Estimates, from a fitted model

# ML-estimated work function [eV]; ML-estimated shear modulus [GPa]; ML-estimated room-temperature thermal conductivity [W/(m K)]; ML-estimated bulk modulus [gigapascals]
NbZnCo3N2, 4.53 100 4.85 230
PdPS3, 5.54 11 4.55 18.5
WPd2, 5.08 110 45.2 248
CsGaGe2S6, 4.78 14 1.06 24.5
Sc3Si2, 3.36 70 4.14 94
BaNi2As2Pt2, 3.06 39 9.3 107
Ca0.85La0.15B6, 2.75 100 18.7 166
GeH5CI3N2, 4.93 5.8 1.37 10.5
SnSb1.98Bi0.02Te4, 5.03 18 0.71 32.4
Sr2AlClO3, 4.13 55 2.86 100
Gd6Ho2Se9S3, 4.34 32 1.07 70
Rb2Zn3O4, 3.77 31 2.81 70
Mn(SbP2)2, 4.76 40 2.98 59
Sr3SbP, 2.90 26 1.41 39.0
GeSc2, 2.96 58 5.4 86
GePd2, 4.72 43 28.2 158
Tb2Se3, 4.37 34 1.36 75
TlBi0.3Sb0.7Te2, 4.77 20 0.78 35.6
CrSbS4 [C2/m, no. 12], 4.82 25 2.42 38.6
NbAu, 4.52 73 43.8 186
ZrS1.38Se0.62, 5.30 25 6.1 37.9
KTeCl3, 4.97 7.0 0.59 14.5
Al3Co5, 4.57 80 28.0 169
EuO6, 5.47 15 1.86 28.6
CaO6, 5.51 13 1.99 24.5
hydrogen selenide, 4.61 4.4 4.19 7.9
HoCuSiPd2, 4.05 53 13.7 133
Yb4Sn5Ge7, 4.01 33 22.6 65
bismuth selenochloride, 5.16 13 0.98 30.0